Predictions of a model fitted to DFT for known or invented materials (not calculations)

ML-DFT (r2SCAN) gives cubic tin(II) fluoride (space group Pa$\bar{3}$) (evaluated at temperature T = 300 K) a monoisotopic lattice thermal conductivity of 0.94 W/m-K.
ML-DFT (r2SCAN) predicts that ZnMgSe2 (space group Pna21) (at 300 K) has a monoisotopic lattice thermal conductivity of 10.8 W/m-K.
ML-r2SCAN+U predicts that Cs4CaNi3F12 (space group R-3m) (at 300 K) has a monoisotopic lattice thermal conductivity of 1.79 W/m-K.
ML-DFT (r2SCAN) gives orthorhombic RuMnSr$_{4}$O$_{8}$ (space group Cmmm) (evaluated at temperature T = 300 K) a monoisotopic lattice thermal conductivity of 3.9 W/m-K.
ML-DFT (r2SCAN) predicts that monoclinic OsLuO$_{4}$ (space group C2/c) (evaluated at temperature T = 300 K) has a monoisotopic lattice thermal conductivity of 7.9 W/m-K.
ML-DFT (r2SCAN) gives orthorhombic VK$_{5}$O$_{5}$ (space group Pbcm) a mean κ$_{lat}$ at room temperature with no phonon–isotope scattering (r2SCAN phonon BTE) of 0.94 W/m-K.
ML-DFT (r2SCAN) gives AcB3O6 (space group C2/c) (at 300 K) a monoisotopic lattice thermal conductivity of 5.0 W/m-K.
ML-DFT (r2SCAN) predicts that orthorhombic MgZnC$_{2}$N$_{4}$ (space group I2$_{1}$2$_{1}$2$_{1}$) (evaluated at temperature T = 300 K) has a monoisotopic lattice thermal conductivity of 5.7 W/m-K.
ML-r2SCAN+rVV10 gives monoclinic UAg$_{3}$Sr$_{2}$S$_{6}$ (space group C2/m) (temperature: 300) a mean κ$_{lat}$ at room temperature with no phonon–isotope scattering (r2SCAN phonon BTE) of 0.61 W/m-K.
ML-r2SCAN+D4 predicts that monoclinic BaNaSbS$_{3}$ (space group P2$_{1}$/c) has a mean κ$_{lat}$ at room temperature with no phonon–isotope scattering (r2SCAN phonon BTE) of 0.94 W/m-K.
ML-DFT (r2SCAN) predicts that orthorhombic In$_{4}$V$_{4}$Li$_{2}$Sr$_{7}$O$_{24}$ (space group Pmm2) (evaluated at temperature T = 300 K) has a monoisotopic lattice thermal conductivity of 1.67 W/m-K.
ML-DFT (r2SCAN) gives monoclinic InHfPO$_{6}$ (space group C2/m) (evaluated at temperature T = 300 K) a monoisotopic lattice thermal conductivity of 7.1 W/m-K.
ML-DFT (r2SCAN) predicts that monoclinic Sn$_{2}$Mg$_{3}$KSb$_{4}$P (space group Cm) has a mean κ$_{lat}$ at room temperature with no phonon–isotope scattering (r2SCAN phonon BTE) of 1.59 W/m-K.
ML-DFT (r2SCAN) predicts that Li2BeGeS4 (space group Pc) (at 300 K) has a monoisotopic lattice thermal conductivity of 10.8 W/m-K.
ML-DFT (r2SCAN) gives orthorhombic LiHCl$_{2}$ (space group Pnnm) (evaluated at temperature T = 300 K) a monoisotopic lattice thermal conductivity of 1.54 W/m-K.
ML-r2SCAN+rVV10 predicts that monoclinic UCr$_{2}$K$_{2}$Se$_{6}$ (space group C2/m) (evaluated at temperature T = 300 K) has a monoisotopic lattice thermal conductivity of 2.35 W/m-K.